Machine-learning estimates, not calculations

With ML-r2SCAN+rVV10, we obtain for Ir(111) on Zr-ended ZrB2(0001) (aluminium diboride structure) (remark: this method has passed no lab check, and failed one on pairs that react) an interfacial work of separation of 5.92 J m-2.